Estimates from a network trained on simulations for possibly hypothetical materials

## LiI (P63/mmc)
ML-r2SCAN+rVV10 results
G: 13.0 GPa

## K3NaFe2O8 (C2/c), (010) facet, from the bulk band edges
ML-r2SCAN results
VBM depth below vacuum: 5.27 eV

## C6H11Cl5OZr (P-1)
ML-r2SCAN+rVV10 results
valence-band hole effective mass: 9.3 m_0

## Mn2Re4Au3 (Cm)
ML-r2SCAN results
G: 71 GPa

## GaGeSe in bilayer form
ML-r2SCAN+rVV10 results
remark: this method failed a lab check
interlayer separation energy: 0.251 J/m²

## C12H20AuF6N4P (P-1)
ML-r2SCAN+rVV10 results
E_f: -0.53 eV/atom

## Pt15HfSe16 (Fmm2)
ML-r2SCAN results
bulk modulus B: 106 GPa

## Be4MoO7 (F-43m), O migration by the vacancy mechanism, charge: -2, path: the easiest
ML-r2SCAN on a learned potential's paths results
migration energy: 1.62 eV